Estimates, from a fitted model

- Si0.85Ge0.15Pd: ML-estimated phononic thermal conductivity ~ 6.4 W/(m K)